Values estimated by a neural network for known or invented materials:

Calculations on Pd2B on c-BN(110) with ML-r2SCAN with HSE06 band edges (remark: this method failed a lab check) yield a Schottky barrier height for electrons of 2.55 eV.
With ML-r2SCAN with HSE06 band edges, we obtain for IrGa on AlGaAs2(001) (remark: this method failed a lab check) a Schottky barrier height for electrons of 0.90 eV.
With ML-r2SCAN with HSE06 band edges, we obtain for TiCu on O-terminated diamond(110) (remark: this method failed a lab check) a Schottky barrier height for electrons of 3.06 eV.
With ML-r2SCAN with HSE06 band edges, we obtain for the NbSn₂/Ge(110) metal-semiconductor junction (remark: this method failed a lab check) a Schottky barrier height for electrons of 0.61 eV.